Surrogate-model predictions

Compound, Symmetry, System, Method, Remark, Result
hexagonal La2O3, P-3m1, C in place of one O atom paired with Sr on the La site, ML-estimated HSE06, shallow levels aren't counted, transition level for 0/-1 relative to the VBM 3.22 eV
4H-SiC, -, "In on the C site paired with an extra, interstitial O atom", estimated HSE06, shallow levels aren't counted, energy of the +2/+1 transition above the valence band top 0.35 eV
wurtzite GaN, -, Ba on Ga's site next to interstitial O, ML-HSE06, -, defect-pair binding energy for Ba_Ga(+1) + O_i(0) → Ba_Ga–O_i(+1) 1.14 eV
beta-Si3N4, -, Al on Si's site next to Lu on Si's site, surrogate HSE06, -, "binding energy, neutral complex from neutral partners 0.51 eV"
"In0.5Ga0.5As, with In and Ga in alternate (001) planes (the real alloy is mostly random)", -, "nearest-neighbor pair of an extra, interstitial oxygen atom and a lithium interstitial", ML-estimated HSE06, -, binding energy of the +1 complex 0.28 eV
α-quartz SiO2, P3221, substitutional Ge on the Si site and Nb at a site normally held by Si on neighbouring sites, ML-predicted HSE06, shallow levels aren't counted, +1/0 charge-state transition energy above the VBM 4.47 eV
silicon, -, Al_Si substitution paired with Au on the Si site, ML-estimated HSE06, shallow levels aren't counted, transition level above valence band (+1/0) 0.13 eV
monoclinic Ga2O3, -, As_O-Zr_Ga complex, ML-predicted HSE06, -, binding energy (positive if they attract) (As_O(0) + Zr_Ga(+1) → As_O–Zr_Ga(+1)) -0.25 eV
α-Al2O3, -, Mn_Al substitution paired with a chlorine interstitial, surrogate HSE06, -, fixed-charge binding energy (q = 0) 1.34 eV
HfO2, Pca21, "Fe migration by the vacancy mechanism, polar orthorhombic, on Hf's site, paired with a vacancy of Hf, charge 0", ML-predicted HSE06, -, migration energy 3.07 eV
monoclinic ZrO2, P21/c, chlorine at an oxygen site next to tellurium substituting for oxygen, ML-HSE06, -, binding energy (positive if they attract) (Cl_O(+1) + Te_O(+4) → Cl_O–Te_O(+5)) 0.19 eV
bixbyite Y2O3, -, nearest-neighbor pair of a Na interstitial and the O vacancy, estimated HSE06, -, energy gain upon v_O(+2) + Na_i(+1) → v_O–Na_i(+3) -0.44 eV
fluorite CeO2, -, nearest-neighbor pair of a Ti atom occupying a Ce site and Hf replacing a Ce atom, ML-estimated HSE06, -, neutral binding energy 0.29 eV
zinc-blende GaAs, F-43m, F on As's site next to a vacancy of As, ML-predicted HSE06, -, binding energy evaluated at mid-gap 1.09 eV
BeO, P63mc, "C migration by the interstitial mechanism, wurtzite, charge 0", ML-predicted HSE06, -, activation energy for migration 1.76 eV
quartz-type GeO2, -, Fe on the Ge sublattice paired with N on the O sublattice at nearest-neighbour distance, ML-predicted HSE06, shallow levels aren't counted, location of ε(+2/+1) above the valence band edge 1.11 eV
molybdenite (MoS2), P63/mmc, Al substituting for Mo next to a Ba_Mo substitution, estimated HSE06, shallow levels aren't counted, -1/-2 thermodynamic level (from VBM) 0.73 eV
diamond, -, extra F atom between lattice sites next to an interstitial Ni atom, estimated HSE06, -, binding energy at E_F = mid-gap 1.32 eV
"crystalline InGaZnO4, with Ga and Zn ordered in rows", -, Fe on Ga's site next to Zr on Zn's site, ML-estimated HSE06, -, neutral-state association energy 1.14 eV
wurtzite AlN, -, substitutional O on the N sublattice diffusing with a N vacancy carrying total charge +4, ML-estimated r2SCAN, -, long-range migration barrier 2.41 eV
"Hf0.5Zr0.5O2 in hafnia's polar orthorhombic form, with Hf and Zr in alternate (001) planes", -, substitutional Si on the O site as a nearest neighbour of one Mg atom in place of a host Hf atom, ML-HSE06, -, binding energy for E_F pinned at the host's own trapped hole's level 1.93 eV
zinc-blende InP, -, C on P's site next to Ti on In's site, ML-estimated HSE06, -, binding energy (positive if they attract) (between neutral defects) 1.44 eV
wurtzite ZnO, -, complex of a Br_O substitution and a Zn vacancy, estimated HSE06, -, energy gain upon Br_O(+1) + v_Zn(-2) → Br_O–v_Zn(-1) 2.22 eV
rutile TiO2, -, nearest-neighbor pair of Sc on the Ti site and Be on the Ti site, estimated HSE06, -, binding energy of the pair in charge state 0 0.55 eV